formula & space group & functional & ε2 at 1.5 eV excluding the intraband (Drude) term \\
\hline
YZrAs3 & C2/m & ML-r²SCAN & 15.3 \\
YAl2Pt2 & #15 & ML-r²SCAN & 21.1 \\
V8Ni5Sb7 & #25 & ML-r²SCAN & 23.4 \\
Co5In4Al & #131 & ML-r²SCAN & 21.6 \\
BaYAuSbSi2 & #69 & ML-r²SCAN & 16.8 \\
Hf4IrCu & #123 & ML-r²SCAN & 23.8 \\
CaY7 & #225 & ML-r²SCAN & 20.7 \\
Fe4RuSb & #63 & ML-r²SCAN & 28.6 \\
TiAgP & P-62m & ML-r²SCAN & 22.2 \\
MgZrZnGa & #47 & ML-r²SCAN & 17.6 \\
Cu3Zn7Ga2 & #10 & ML-r²SCAN & 42.5 \\
Sr4CoSnO & #63 & ML-r²SCAN & 11.9 \\
Ba2YRh4Ge3 & P-4m2 & ML-r²SCAN & 17.0 \\
La10Sc18Sn3Sb8P17 & #12 & ML-r²SCAN+rVV10 & 11.7 \\
Mg2NiIn4 & #166 & ML-r²SCAN & 26.1 \\
LaBi2 & #63 & ML-r²SCAN+rVV10 & 18.2 \\